{"compound": "Sr₂RuO₅", "space_group": "No. 164", "system": "(011̄4)-oriented surface", "method": "ML-r2SCAN meta-GGA", "γ_surf [J m-2]": 0.53}
{"compound": "GaAgAu₂Cl₄", "space_group": "No. 23", "method": "ML-HSEsol", "high-frequency dielectric constant": 3.81}
{"compound": "amorphous La52Si34Al14 oxynitride with 31% N", "method": "ML-r2SCAN meta-GGA", "remark": "a learned potential made the glass", "formation energy E_f [eV/atom]": -2.75}
{"compound": "amorphous SiO₂–HfO₂ dielectric stack incorporating a layer of P–Eu–O with cation fractions of 75% P and 25% Eu", "method": "ML-r2SCAN meta-GGA", "remark": "a learned potential made the glass; this method failed a lab check; the HfO2 is largely crystalline", "Vt shift [V]": -0.468}
{"compound": "Mg₃TeO₆", "space_group": "No. 206", "system": "(100)-oriented surface", "method": "ML-r2SCAN meta-GGA", "valence band maximum below the vacuum level [eV]": 5.78}
{"compound": "La₂GaN₃", "space_group": "No. 15", "system": "Zr(La)", "method": "ML-r²SCAN with HSE06 band edges", "remark": "further charges may be stable", "(+1/0) CTL above the VBM [eV]": 2.51}
{"compound": "Ta", "space_group": "Im-3m", "system": "dilute Cu solute", "method": "ML-r2SCAN meta-GGA", "ΔH_sol (elemental solute reference) [eV]": 0.69}
{"compound": "SrSn₂Ge₂", "space_group": "No. 139", "method": "ML-r2SCAN meta-GGA", "heat of formation [eV/atom]": -0.21}